V2SiO4 [Imma, orthorhombic]; ML-DFT-HSE06; predicted Eg: 3.0 eV
Ba3Mn2Fe2O12 [R-3m]; ML-DFT-HSE06; predicted Eg: 0.0 eV
Sr2FeAsO6 [Fm-3m, cubic]; ML-DFT-HSE06; predicted Eg: 3.1 eV
Ca2SrSe3 [Immm]; ML-DFT-HSE06; predicted Eg: 3.0 eV
LiAg7Mg16In8Te32 [I-42m]; ML-HSEsol; predicted Eg: 2.0 eV
V5W3Se14 [P6_3/m, hexagonal]; ML-DFT-HSE06; predicted Eg: 0.7 eV
Co7Sn2O14 [Cmcm, orthorhombic]; ML-DFT-HSE06; predicted Eg: 2.8 eV
Ag2MgZrO4 [P2/m, monoclinic]; ML-DFT-HSE06; predicted Eg: 3.1 eV
GaAsS4 [P2_1, monoclinic]; ML-DFT-HSE06; predicted Eg: 2.8 eV
Mg2PuO4 [P4122]; ML-DFT-HSE06; predicted Eg: 3.2 eV
Rb2Nb4Se5Cl12O [P-1, triclinic]; ML-DFT-HSE06; predicted Eg: 2.0 eV
K2TlY3F12 [R-3m, rhombohedral]; ML-DFT-HSE06; predicted Eg: 6.4 eV
LuAgNi [P-62m, hexagonal]; ML-DFT-HSE06; predicted Eg: 0.0 eV
LiTeAsS [P-1]; ML-DD-RSH-CAM with spin-orbit coupling; predicted Eg: 1.0 eV
Ti3Si7O20 [Cmmm]; ML-evGW0; predicted Eg: 5.7 eV
Ba2ThHf6O16 [R-3, rhombohedral]; ML-G0W0 with spin-orbit coupling; predicted Eg: 6.4 eV